ML-r2SCAN with HSE06's shift predicts that amorphous Al₀.₅₇Lu₀.₃₃Si₀.₁O₀.₆₂N₀.₆₂ (remark: a learned potential made the glass; this method failed a lab check) has a predicted Tauc bandgap Eg of 4.09 eV. ML-r2SCAN with HSE06's shift predicts that amorphous Si₀.₆₆Al₀.₁₈La₀.₁₆O₀.₃₀₄N₁.₀₁₇ (remark: a learned potential made the glass; this method failed a lab check) has a predicted Tauc bandgap Eg of 4.36 eV. ML-r2SCAN with HSE06's shift gives amorphous Si93Zr7 oxynitride with 95% N (remark: a learned potential made the glass; this method failed a lab check) a predicted Tauc bandgap Eg of 3.62 eV. ML-r2SCAN with HSE06's shift gives amorphous Ti52Ba34Nb9Ga5 oxide (remark: a learned potential made the glass; this method failed a lab check) a predicted Tauc bandgap Eg of 4.50 eV. ML-r2SCAN with HSE06's shift gives amorphous Ge₁₂Sb₂₇Te₆₁ (remark: a learned potential made the glass; this method failed a lab check) a predicted Tauc bandgap Eg of 0.61 eV. ML-r2SCAN with HSE06's shift predicts that amorphous Zr47Pb30Al23 oxide (remark: a learned potential made the glass; this method failed a lab check) has a predicted Tauc bandgap Eg of 3.70 eV. ML-r2SCAN with HSE06's shift gives amorphous 78.8SnO₂·21.2Al₂O₃ (remark: a learned potential made the glass; this method failed a lab check) a predicted Tauc bandgap Eg of 2.77 eV. ML-r2SCAN with HSE06's shift predicts that amorphous Ag₇Si₉As₃Se₈₁ (remark: a learned potential made the glass; this method failed a lab check) has a predicted Tauc bandgap Eg of 1.20 eV. ML-r2SCAN with HSE06's shift predicts that amorphous 70.6In₂O₃·12.8Ga₂O₃·16.5WO₃ (remark: a learned potential made the glass; this method failed a lab check) has a predicted Tauc bandgap Eg of 2.77 eV. ML-r2SCAN with HSE06's shift gives amorphous 56BaO·44ZrO₂ (remark: a learned potential made the glass; this method failed a lab check) a predicted Tauc bandgap Eg of 4.96 eV. ML-r2SCAN with HSE06's shift predicts that amorphous Si59Zr33Y4B4 oxide (remark: a learned potential made the glass; this method failed a lab check) has a predicted Tauc bandgap Eg of 5.79 eV. ML-r2SCAN with HSE06's shift gives amorphous Mg76In16Ba8 oxynitride with 7% N (remark: a learned potential made the glass; this method failed a lab check) a predicted Tauc bandgap Eg of 3.02 eV. ML-r2SCAN with HSE06's shift predicts that amorphous Ca₀.₅₈Al₀.₄₂O₀.₅₄₃N₀.₄₄₄ (remark: a learned potential made the glass; this method failed a lab check) has a predicted Tauc bandgap Eg of 3.34 eV. ML-r2SCAN with HSE06's shift predicts that amorphous Mg₃₃Sb₃₅Te₃₂ (remark: a learned potential made the glass; this method failed a lab check) has a predicted Tauc bandgap Eg of 1.13 eV. ML-r2SCAN with HSE06's shift gives amorphous Ge₂₄Sb₂₀Te₃₅Se₂₁ (remark: a learned potential made the glass; this method failed a lab check) a predicted Tauc bandgap Eg of 0.72 eV. ML-r2SCAN with HSE06's shift gives amorphous 64BaO·25SiO₂·11GeO₂ (remark: a learned potential made the glass; this method failed a lab check) a predicted Tauc bandgap Eg of 4.92 eV.